These calculated values have been blurred a little, so none is exact

[approximate r2SCAN meta-GGA] SiC (space group F-43m), As migration by the vacancy mechanism, 3C, on Si's site, paired with a vacancy of Si, charge +1 (remark: In r2SCAN the search met a form with two or more host atoms on other elements' sites, 2.7 eV under the path's top; The program warned of excitonic_instability at the lowest form or on the highest hop, so an electronic state may not be the lowest; At the highest saddle the closed shell isn't the lowest electronic state; If the spin changes on the way, to 2 unpaired electrons, the barrier in r2SCAN could be as low as 5.59 eV; If the spin changes on the way, to 2 unpaired electrons, the barrier in HSE06 could be as low as 6.25 eV): 3D migration barrier = 6.02 eV